Estimated by a model fitted to DFT

Crystal & Method & Remark & Ideal work of separation [J/m^2] \\
\hline
Zr (0001)–HfC (001) interface & estimated r2SCAN+rVV10 & this method has passed no lab check, and failed one on pairs that react & 3.08 \\
Rh(001) on WO2(100) (tugarinovite structure) & estimated r2SCAN+rVV10 & this method has passed no lab check, and failed one on pairs that react & 2.41 \\
bcc Cs (100)/cubic YMg (100) stack & estimated r2SCAN+rVV10 & - & 0.48 \\
orthorhombic Y$_3$Ge$_4$ (001)/hexagonal NdGa$_2$ (0001) stack & estimated r2SCAN+rVV10 & - & 2.14 \\
bcc Na (100)/orthorhombic Sr$_2$Nb$_2$O$_7$ (010) stack & estimated r2SCAN+rVV10 & this method failed a lab check: work of separation & 0.74 \\
orthorhombic RuB$_2$ (001)/hexagonal Dy (0001) stack & estimated r2SCAN+rVV10 & - & 4.02 \\
CsCl-type PrHg (100)/C15 YRh$_2$ (100) stack & estimated r2SCAN+rVV10 & - & 3.61 \\
cubic AcH$_2$ (111)/orthorhombic InPO$_4$ (001) stack & estimated r2SCAN+rVV10 & this method failed a lab check: work of separation & 2.5 \\
tetragonal TaO$_2$ (101)/tetragonal CuInS$_2$ (103) stack & estimated r2SCAN+rVV10 & this method failed a lab check: work of separation & 1.73 \\
hexagonal NaO (0001)/hexagonal AlN (0001)A stack & estimated r2SCAN+rVV10 & - & 1.73 \\
Ni (001)–W$_2$C (101) interface & estimated r2SCAN+rVV10 & this method has passed no lab check, and failed one on pairs that react & 4.52 \\
I41md NbAs(001) on C2/m In2Ge2O7(010) & estimated r2SCAN+rVV10 & this method failed a lab check: work of separation & 2.94 \\
P4/nmm Ta2Se(001) on P21/m Ir4Si5(001) & estimated r2SCAN+rVV10 & - & 0.81 \\
orthorhombic FeB (001)/tetragonal NbP (101) stack & estimated r2SCAN+rVV10 & - & 3.17 \\
tetragonal TiAl$_3$ (101)/cubic BaO (100) stack & estimated r2SCAN+rVV10 & this method failed a lab check: work of separation & 1.15 \\
cubic GaP (100)/cubic Cs$_2$TeBr$_6$ (111) stack & estimated r2SCAN+rVV10 & - & 0.24 \\
cubic MnSe (100)/cubic ScPtSb (110) stack & estimated r2SCAN+rVV10 & - & 1.11 \\
β-Mo$_2$N (001)/cubic BaSe (100) stack & estimated r2SCAN+rVV10 & this method failed a lab check: work of separation & 0.84 \\
cubic ZrB$_{12}$ (111)/cubic LuMg (111) stack & estimated r2SCAN+rVV10 & - & 5.07 \\
L12 CuAu$_3$ (111)/α-SnWO$_4$ (010) stack & estimated r2SCAN+rVV10 & this method failed a lab check: work of separation & 0.83 \\
Pm-3m MgAu(111) on Fm-3m Co2MnSi(110) & estimated r2SCAN+rVV10 & - & 2.45 \\
bcc W (110)/D022 NbGa$_3$ (101) stack & estimated r2SCAN+rVV10 & - & 4.06 \\
Fm-3m ScS(100) on Fm-3m TaC(100) & estimated r2SCAN+rVV10 & - & 1.26 \\
hexagonal Zn (0001)/triclinic CaGe$_2$O$_5$ (010) stack & estimated r2SCAN+rVV10 & this method failed a lab check: work of separation & 0.52 \\